Estimated by a model fitted to DFT

Compound & Symmetry & Case & Theory & Remark & Result \\
\hline
rhombohedral lanthanum aluminate & - & Cu$_{i}$–As$_{O}$ & ML-predicted HSE06 & - & association energy ((As$_{O}$–Cu$_{i}$) (q = +5) from As$_{O}$ (q = +3) + Cu$_{i}$ (q = +2), energy released on pairing) -0.47 eV \\
silicon carbide & P6$_{3}$mc, No. 186 & V$_{C}$-mediated Sr$_{C}$ diffusion, 4H, +2 charge state & estimated r²SCAN & - & migration barrier 4.9 eV \\
monoclinic gallium oxide & - & F$_{i}$–Fe$_{Ga}$ & estimated HSE06 & shallow levels aren't counted & (0/1-) thermodynamic transition level above the valence band edge 1.53 eV \\
zincblende Si$_{0.5}$Ge$_{0.5}$ & - & Co$_{i}$–C$_{i}$, an ordered alloy & ML-HSE06 & - & association energy ((C$_{i}$–Co$_{i}$) (q = -1) from C$_{i}$ (q = -1) + Co$_{i}$ (q = 0), energy released on pairing) 1.53 eV \\